Properties predicted by machine learning for materials that may not exist:

ML-HSE06 + SOC run on AlxGa1−xAs (x = 0.375)/GaAs1−xPx (x = 0.25) heterostructure, strained to AlP (001) (remark: this method failed a lab check) finished: Ev(Al0.375Ga0.625As) - Ev(GaAs0.75P0.25) = -0.1 eV
ML-HSE06 + SOC run on GaAs1−xSbx (x = 0.5)/ZnSe1−xTex (x = 0.25) heterostructure, strained to ZnTe (001) (remark: this method failed a lab check) finished: Ev(GaAs0.5Sb0.5) - Ev(ZnSe0.75Te0.25) = 0.8 eV
ML-HSE06 + SOC run on CdSe1−xTex (x = 0.125)/In0.75Al0.1875Ga0.0625As0.6875Sb0.3125 heterostructure, strained to In0.375Ga0.625As (001) (remark: this method failed a lab check) finished: Ev(CdSe0.875Te0.125) - Ev(In0.75Al0.1875Ga0.0625As0.6875Sb0.3125) = -0.9 eV
ML-HSE06 + SOC run on GaAs/InxAl1−xP (x = 0.5) heterostructure, strained to In0.1875Al0.8125As (001) (remark: this method failed a lab check) finished: Ev(GaAs) - Ev(In0.5Al0.5P) = 0.8 eV
ML-HSE06 + SOC run on In0.4375Ga0.5625As0.3125Sb0.6875/In0.5Al0.5As0.9375Sb0.0625 heterostructure, strained to InAs (001) (remark: this method failed a lab check) finished: Ev(In0.4375Ga0.5625As0.3125Sb0.6875) - Ev(In0.5Al0.5As0.9375Sb0.0625) = 0.6 eV
ML-HSE06 + SOC run on In0.125Ga0.875P/AlAs0.75P0.25 on In0.0625Al0.9375P(001) (remark: this method failed a lab check) finished: Ev(In0.125Ga0.875P) - Ev(AlAs0.75P0.25) = 0.1 eV
ML-HSE06 + SOC run on In0.125Ga0.875N/Mg0.3125Zn0.6875O on GaN(10−10) (remark: this method failed a lab check) finished: Ev(In0.125Ga0.875N) - Ev(Mg0.3125Zn0.6875O) = 0.3 eV
ML-HSE06 + SOC run on In0.125Ga0.875P/Si0.4375Ge0.5625 on GaAs(110) (remark: this method failed a lab check) finished: Ev(In0.125Ga0.875P) - Ev(Si0.4375Ge0.5625) = -0.6 eV
ML-HSE06 + SOC run on Si1−xGex (x = 0.8125)/Si1−xGex (x = 0.84375) heterostructure, strained to Si0.5Ge0.5 (001) (remark: this method failed a lab check) finished: Ev(Si0.1875Ge0.8125) - Ev(Si0.15625Ge0.84375) = 0.0 eV
ML-HSE06 + SOC run on AlAs0.8125Sb0.1875/MgS0.3125Se0.6875 on GaSb(001) (remark: this method failed a lab check) finished: Ev(AlAs0.8125Sb0.1875) - Ev(MgS0.3125Se0.6875) = 1.9 eV
ML-HSE06 + SOC run on InxGa1−xAs (x = 0.1875)/AlAs1−xPx (x = 0.75) heterostructure, strained to In0.25Al0.75P (001) (remark: this method failed a lab check) finished: Ev(In0.1875Ga0.8125As) - Ev(AlAs0.25P0.75) = 1.1 eV
ML-HSE06 + SOC run on AlxGa1−xSb (x = 0.4375)/Hg0.25Cd0.625Mg0.125Se0.625Te0.375 heterostructure, strained to GaSb (001) (remark: this method failed a lab check) finished: Ev(Al0.4375Ga0.5625Sb) - Ev(Hg0.25Cd0.625Mg0.125Se0.625Te0.375) = 0.7 eV
ML-HSE06 + SOC run on Si1−xSnx (x = 0.15625)/Si1−xGex (x = 0.25) heterostructure, strained to Ge (001) (remark: this method failed a lab check) finished: Ev(Si0.84375Sn0.15625) - Ev(Si0.75Ge0.25) = 0.0 eV
ML-HSE06 + SOC run on Al0.6875Ga0.3125As0.6875P0.3125/AlAs1−xPx (x = 0.125) heterostructure, strained to GaAs0.3125P0.6875 (001) (remark: this method failed a lab check) finished: Ev(Al0.6875Ga0.3125As0.6875P0.3125) - Ev(AlAs0.875P0.125) = 0.1 eV
ML-HSE06 + SOC run on GaAs1−xPx (x = 0.375)/GaP heterostructure, strained to GaP (001) (remark: this method failed a lab check) finished: Ev(GaAs0.625P0.375) - Ev(GaP) = 0.5 eV
ML-HSE06 + SOC run on Zn0.375Cd0.625S0.4375Te0.5625/CdS1−xSex (x = 0.75) heterostructure, strained to ZnTe (001) (remark: this method failed a lab check) finished: Ev(Zn0.375Cd0.625S0.4375Te0.5625) - Ev(CdS0.25Se0.75) = 0.5 eV
ML-HSE06 + SOC run on InxGa1−xAs (x = 0.5)/In0.375Al0.625As0.5Sb0.5 heterostructure, strained to GaSb (001) (remark: this method failed a lab check) finished: Ev(In0.5Ga0.5As) - Ev(In0.375Al0.625As0.5Sb0.5) = 0.1 eV
ML-HSE06 + SOC run on InxGa1−xAs (x = 0.25)/In0.25Al0.75As0.125P0.875 heterostructure, strained to Ge (110) (remark: this method failed a lab check) finished: Ev(In0.25Ga0.75As) - Ev(In0.25Al0.75As0.125P0.875) = 0.9 eV
ML-HSE06 + SOC run on InxGa1−xAs (x = 0.3125)/AlP1−xSbx (x = 0.75) heterostructure, strained to InAs (001) (remark: this method failed a lab check) finished: Ev(In0.3125Ga0.6875As) - Ev(AlP0.25Sb0.75) = 0.2 eV
ML-HSE06 + SOC run on AlxGa1−xN (x = 0.1875)/InxGa1−xN (x = 0.125) heterostructure, strained to In0.0625Al0.9375N (0001) (remark: this method failed a lab check) finished: Ev(Al0.1875Ga0.8125N) - Ev(In0.125Ga0.875N) = -0.4 eV
ML-HSE06 + SOC run on CdTe/HgxMg1−xTe (x = 0.5) heterostructure, strained to ZnTe (001) (remark: this method failed a lab check) finished: Ev(CdTe) - Ev(Hg0.5Mg0.5Te) = 0.1 eV
ML-HSE06 + SOC run on InxGa1−xAs (x = 0.375)/GaAs1−xPx (x = 0.1875) heterostructure, strained to GaAs0.625Sb0.375 (001) (remark: this method failed a lab check) finished: Ev(In0.375Ga0.625As) - Ev(GaAs0.8125P0.1875) = -0.1 eV
ML-HSE06 + SOC run on In0.125Al0.625Ga0.25As0.25Sb0.75/InxAl1−xSb (x = 0.25) heterostructure, strained to GaSb (001) (remark: this method failed a lab check) finished: Ev(In0.125Al0.625Ga0.25As0.25Sb0.75) - Ev(In0.25Al0.75Sb) = -0.1 eV
ML-HSE06 + SOC run on Si1−xGex (x = 0.15625)/HgxCd1−xS (x = 0.5) heterostructure, strained to ZnSe0.5Te0.5 (001) (remark: this method failed a lab check) finished: Ev(Si0.84375Ge0.15625) - Ev(Hg0.5Cd0.5S) = 1.0 eV
ML-HSE06 + SOC run on In0.25Ga0.75As0.75Sb0.25/In0.3125Al0.6875As on GaAs(001) (remark: this method failed a lab check) finished: Ev(In0.25Ga0.75As0.75Sb0.25) - Ev(In0.3125Al0.6875As) = 0.7 eV
ML-HSE06 + SOC run on InAs0.9375P0.0625/In0.5Al0.5As0.75P0.25 on InP(001) (remark: this method failed a lab check) finished: Ev(InAs0.9375P0.0625) - Ev(In0.5Al0.5As0.75P0.25) = 0.4 eV
ML-HSE06 + SOC run on GaAs1−xPx (x = 0.1875)/GaAs1−xSbx (x = 0.375) heterostructure, strained to InP (001) (remark: this method failed a lab check) finished: Ev(GaAs0.8125P0.1875) - Ev(GaAs0.625Sb0.375) = -0.2 eV
ML-HSE06 + SOC run on InxGa1−xAs (x = 0.5625)/Al0.625Ga0.375As0.4375P0.5625 heterostructure, strained to InP (110) (remark: this method failed a lab check) finished: Ev(In0.5625Ga0.4375As) - Ev(Al0.625Ga0.375As0.4375P0.5625) = 0.3 eV
ML-HSE06 + SOC run on InP1−xSbx (x = 0.0625)/Cd0.6875Mg0.3125Se0.9375Te0.0625 heterostructure, strained to CdSe (001) (remark: this method failed a lab check) finished: Ev(InP0.9375Sb0.0625) - Ev(Cd0.6875Mg0.3125Se0.9375Te0.0625) = 0.7 eV
ML-HSE06 + SOC run on HgxCd1−xSe (x = 0.1875)/Al0.875Ga0.125As0.125Sb0.875 heterostructure, strained to InAs0.375P0.625 (001) (remark: this method failed a lab check) finished: Ev(Hg0.1875Cd0.8125Se) - Ev(Al0.875Ga0.125As0.125Sb0.875) = -1.0 eV
ML-HSE06 + SOC run on AlSb/Hg0.4375Cd0.5625S0.625Se0.375 heterostructure, strained to GaSb (001) (remark: this method failed a lab check) finished: Ev(AlSb) - Ev(Hg0.4375Cd0.5625S0.625Se0.375) = 0.9 eV
ML-HSE06 + SOC run on InAs/AlxGa1−xAs (x = 0.3125) heterostructure, strained to InP (110) (remark: this method failed a lab check) finished: Ev(InAs) - Ev(Al0.3125Ga0.6875As) = 0.2 eV